## AlCa₆Cu₂N₃ (100) (space group P1)
ML-r2SCAN results
WF: 2.7 eV

## Al₄Au₂Ba₃ (001) (space group C2/m)
ML-r2SCAN results
WF: 2.6 eV

## HfMnN₂ (10-14) (space group R-3m)
ML-PBEsol results
WF: 3.1 eV

## In₅MgTi (211) (space group P4/m)
ML-r2SCAN results
WF: 4.0 eV

## BCu₂Ni (001) (space group Pnma)
ML-r2SCAN results
WF: 4.8 eV

## TcV₅ (010) (space group P-1)
ML-PBEsol results
WF: 4.8 eV

## BGaTa₄ (110) (space group P4/mcc)
ML-r2SCAN results
WF: 4.0 eV

## Ti11Cr2Ge12 (space group P4mm), (001) surface
ML-r2SCAN results
WF: 4.7 eV